{"formula": "rhombohedral SrZrN2(10-14) grown on scheelite-type CaZnF4(001)", "xc": "ML-r²SCAN+rVV10 with HSE06 band edges", "valence offset (film less substrate) [eV]": 5.35}
{"formula": "rhombohedral TlBiS2(10-14) grown on tetragonal ZnGeAs2(110)", "xc": "ML-r²SCAN+rVV10 with HSE06 band edges", "valence offset (film less substrate) [eV]": -0.37}